NbIr on 3C-SiC(001) was studied in ML-r2SCAN with HSE06 band edges (remark: this method failed a lab check), where its electron Schottky barrier equals 0.64 eV.
RhBi on a β-Ga2O3 (100) substrate was studied in ML-r2SCAN with HSE06 band edges (remark: this method failed a lab check), where its electron Schottky barrier equals 0.57 eV.
Nb3Te on a β-Ga2O3 (100) substrate was studied in ML-r2SCAN with HSE06 band edges (remark: this method failed a lab check), where its electron Schottky barrier equals 0.37 eV.
YCo5 on an O-terminated diamond (001) substrate was studied in ML-r2SCAN with HSE06 band edges (remark: this method failed a lab check), where its electron Schottky barrier equals 3.75 eV.
Within ML-r2SCAN with HSE06 band edges, Ta2B on 4H-SiC(0001) (remark: this method failed a lab check) is found to have an electron Schottky barrier of 1.05 eV.
PdAs2 on Ge(110) was studied in ML-r2SCAN with HSE06 band edges (remark: this method failed a lab check), where its electron Schottky barrier equals 0.62 eV.
Sc3In on AlAs(001) was studied in ML-r2SCAN with HSE06 band edges (remark: this method failed a lab check), where its electron Schottky barrier equals 0.45 eV.
Within ML-r2SCAN with HSE06 band edges, Hf2Pd on a β-Ga2O3 (001) substrate (remark: this method failed a lab check) is found to have an electron Schottky barrier of -0.08 eV.
Within ML-r2SCAN with HSE06 band edges, Zr5Ge3 on c-BN(001) (remark: this method failed a lab check) is found to have an electron Schottky barrier of 3.18 eV.
TaPd3 on a GaN (0001) substrate was studied in ML-r2SCAN with HSE06 band edges (remark: this method failed a lab check), where its electron Schottky barrier equals 0.94 eV.
Within ML-r2SCAN with HSE06 band edges, TiB2 on an InP (001) substrate (remark: this method failed a lab check) is found to have an electron Schottky barrier of 0.33 eV.
TiFe on an O-terminated diamond (001) substrate was studied in ML-r2SCAN with HSE06 band edges (remark: this method failed a lab check), where its electron Schottky barrier equals 3.35 eV.